film of crystalline Hf3TiN4 on amorphous HfSiO4 by ML-r2SCAN meta-GGA (remark: a learned potential made the glass) => rigid work of separation 0.92 J/m^2
film of LuPb on amorphous SiO2 by ML-r2SCAN meta-GGA (remark: a learned potential made the glass) => rigid work of separation 0.94 J/m^2
film of In3Cd on amorphous HfO2 by ML-r2SCAN meta-GGA (remark: a learned potential made the glass) => rigid work of separation 0.49 J/m^2
film of Mg3Ca on amorphous Al2O3 by ML-r2SCAN meta-GGA (remark: a learned potential made the glass) => rigid work of separation 1.94 J/m^2
RuMo on amorphous ZrO2 by ML-r2SCAN meta-GGA (remark: a learned potential made the glass) => rigid work of separation 2.72 J/m^2
film of AlPb on amorphous HfO2 by ML-r2SCAN meta-GGA (remark: a learned potential made the glass) => rigid work of separation 1.13 J/m^2
film of Ti3Sn on amorphous HfO2, interfacial oxygen 7 nm⁻² by ML-r2SCAN meta-GGA (remark: a learned potential made the glass) => rigid work of separation 3.31 J/m^2
OsY on amorphous SiO2 by ML-r2SCAN meta-GGA (remark: a learned potential made the glass) => rigid work of separation 2.20 J/m^2
crystalline Ir3Al on amorphous Al2O3 by ML-r2SCAN meta-GGA (remark: a learned potential made the glass) => rigid work of separation 1.98 J/m^2
film of ZrSi on amorphous HfSiO4 by ML-r2SCAN meta-GGA (remark: a learned potential made the glass) => rigid work of separation 1.57 J/m^2
film of La3Ti on amorphous HfO2 by ML-r2SCAN meta-GGA (remark: a learned potential made the glass) => rigid work of separation 3.28 J/m^2
film of VZn on amorphous HfO2, interfacial oxygen 4.5 nm⁻² by ML-r2SCAN meta-GGA (remark: a learned potential made the glass) => rigid work of separation 2.83 J/m^2
crystalline MoV on amorphous Al2O3 by ML-r2SCAN meta-GGA (remark: a learned potential made the glass) => rigid work of separation 2.74 J/m^2
film of crystalline Ru3Ir on amorphous Al2O3, interfacial oxygen 2 nm⁻² by ML-r2SCAN meta-GGA (remark: a learned potential made the glass) => rigid work of separation 1.39 J/m^2
CrHf on amorphous SiO2 by ML-r2SCAN meta-GGA (remark: a learned potential made the glass) => rigid work of separation 2.72 J/m^2
film of Si3Be on amorphous Al2O3 by ML-r2SCAN meta-GGA (remark: a learned potential made the glass) => rigid work of separation 2.06 J/m^2
film of RhZn on amorphous HfO2, interfacial oxygen 7 nm⁻² by ML-r2SCAN meta-GGA (remark: a learned potential made the glass) => rigid work of separation 2.91 J/m^2
film of Au3V on amorphous Al2O3 by ML-r2SCAN meta-GGA (remark: a learned potential made the glass) => rigid work of separation 0.85 J/m^2
film of crystalline Ti3HfN4 on amorphous HfO2 by ML-r2SCAN meta-GGA (remark: a learned potential made the glass) => rigid work of separation 2.01 J/m^2
film of Ir3Ba on amorphous Al2O3 by ML-r2SCAN meta-GGA (remark: a learned potential made the glass) => rigid work of separation 1.36 J/m^2
Zr3Ag on amorphous Al2O3 by ML-r2SCAN meta-GGA (remark: a learned potential made the glass) => rigid work of separation 2.52 J/m^2
film of Ru3Mg on amorphous Al2O3 by ML-r2SCAN meta-GGA (remark: a learned potential made the glass) => rigid work of separation 2.00 J/m^2
film of Pt3Pd on amorphous HfSiO4 by ML-r2SCAN meta-GGA (remark: a learned potential made the glass) => rigid work of separation 0.76 J/m^2
crystalline LaN on amorphous ZrO2 by ML-r2SCAN meta-GGA (remark: a learned potential made the glass) => rigid work of separation 2.52 J/m^2
Al3Zn on amorphous Al2O3 by ML-r2SCAN meta-GGA (remark: a learned potential made the glass) => rigid work of separation 1.61 J/m^2
film of Mg3Al on amorphous ZrO2, interfacial oxygen 7 nm⁻² by ML-r2SCAN meta-GGA (remark: a learned potential made the glass) => rigid work of separation 3.59 J/m^2
film of Al3Pd on amorphous ZrO2 by ML-r2SCAN meta-GGA (remark: a learned potential made the glass) => rigid work of separation 2.01 J/m^2
Ti3Sn on amorphous Al2O3 by ML-r2SCAN meta-GGA (remark: a learned potential made the glass) => rigid work of separation 1.63 J/m^2
film of largely disordered Zn on amorphous Al2O3 by ML-r2SCAN meta-GGA (remark: a learned potential made the glass) => rigid work of separation 0.77 J/m^2
film of Hf3Be on amorphous HfO2 by ML-r2SCAN meta-GGA (remark: a learned potential made the glass) => rigid work of separation 3.87 J/m^2
film of crystalline ReZr on amorphous HfO2 by ML-r2SCAN meta-GGA (remark: a learned potential made the glass) => rigid work of separation 3.96 J/m^2
crystalline V3GaN4 on amorphous Al2O3 with 4.5 O/nm² between them by ML-r2SCAN meta-GGA (remark: a learned potential made the glass) => rigid work of separation 3.15 J/m^2